BeGaSiP₃(012) [P222], from the bulk band edges | ML-r2SCAN meta-GGA | ionization energy: 5.61 eV
RhP₂(110) [Pna2₁], from the bulk band edges | ML-HSE06 hybrid DFT | ionization energy: 5.54 eV
Mg₃Ta₆Ni₂O₂₁(110) [P1̄], from the bulk band edges | ML-r2SCAN+U | ionization energy: 7.17 eV
Bi₂AsS₂(100) [C2/m], from the bulk band edges | ML-HSE06 hybrid DFT | ionization energy: 5.08 eV
Sr₂Ca(PO₄)₂(100) [C2/m], from the bulk band edges | ML-r2SCAN meta-GGA | ionization energy: 6.38 eV
ZnMoCl₆(001) [P1̄], from the bulk band edges | ML-r2SCAN+U | ionization energy: 7.29 eV
CaNdAl₃O₇(110) [Cmm2], from the bulk band edges | ML-r2SCAN meta-GGA (remark: 4f levels left out) | ionization energy: 6.69 eV
Al₄CSN₂(102) [I4̄2m], from the bulk band edges | ML-HSE06 hybrid DFT | ionization energy: 6.24 eV
Na₂Mo₃Se₄(010) [P1̄], from the bulk band edges | ML-HSE06 hybrid DFT | ionization energy: 3.86 eV
C₁₂H₁₂DyNaO₁₂(310) [C222₁], from the bulk band edges | ML-HSE06 hybrid DFT (remark: 4f levels left out) | ionization energy: 6.78 eV
CaY2HfO6 [R3], (11-20) surface, from the bulk band edges | ML-HSE06 hybrid DFT | ionization energy: 7.17 eV
Ba5ZrN4F2 [Amm2], (115) surface, from the bulk band edges | ML-r2SCAN meta-GGA | ionization energy: 1.77 eV
BaCs2SiSe4 [C2], (001) surface, from the bulk band edges | ML-HSE06 hybrid DFT | ionization energy: 4.27 eV
SrCaTi₂O₆(010) [Cmcm], from the bulk band edges | ML-r2SCAN meta-GGA | ionization energy: 5.62 eV
MgCd₃Sb₈(010) [C222], from the bulk band edges | ML-HSE06 hybrid DFT | ionization energy: 4.80 eV
Cs₄Bi₂O₅(001) [Pnna], from the bulk band edges | ML-r2SCAN meta-GGA | ionization energy: 3.46 eV
C15H9I2N [P-1], (10-2) surface, from the bulk band edges | ML-r2SCAN+rVV10 | ionization energy: 5.35 eV
Sc3BS6 [Cmc21], (110) surface, from the bulk band edges | ML-r2SCAN meta-GGA | ionization energy: 6.21 eV
C₁₇H₁₉IN₂O(001) [P1̄], from the bulk band edges | ML-HSE06 hybrid DFT | ionization energy: 5.58 eV
La₂Pt₄O₁₁(101̄) [C2/c], from the bulk band edges | ML-r2SCAN meta-GGA | ionization energy: 5.46 eV
Tl3Co2F7 [C2], (11-1) surface, from the bulk band edges | ML-HSE06 hybrid DFT | ionization energy: 5.98 eV
SnGeSe(010) [Pca2₁], from the bulk band edges | ML-HSE06 hybrid DFT | ionization energy: 5.19 eV
RbErO2 [R-3m], (10-14) surface, from the bulk band edges | ML-r2SCAN meta-GGA (remark: 4f levels left out) | ionization energy: 3.91 eV
KSb₂(001) [C2/m], from the bulk band edges | ML-HSE06 hybrid DFT | ionization energy: 3.34 eV
CsSn [Pm-3m], (111) surface, from the bulk band edges | ML-HSE06 hybrid DFT | ionization energy: 2.39 eV
Pd₃SnO₈(021) [C2/m], from the bulk band edges | ML-HSE06 hybrid DFT | ionization energy: 8.45 eV
BaMgSi2P4 [I-4], (100) surface, from the bulk band edges | ML-HSE06 hybrid DFT | ionization energy: 5.37 eV
Dy2O3 [P-3m1], (01-16) surface, from the bulk band edges | ML-HSE06 hybrid DFT (remark: 4f levels left out) | ionization energy: 6.39 eV
FeCl₂(100) [Pnna], from the bulk band edges | ML-r2SCAN+rVV10 | ionization energy: 6.23 eV
ScCuO₂(011̄8) [R3̄m], from the bulk band edges | ML-HSE06 hybrid DFT | ionization energy: 5.29 eV
PbLa₂MnS₅(001) [Cmce], from the bulk band edges | ML-r2SCAN meta-GGA | ionization energy: 5.27 eV
KTl₂In₃Se₆(110) [C2/m], from the bulk band edges | ML-HSE06 hybrid DFT | ionization energy: 4.71 eV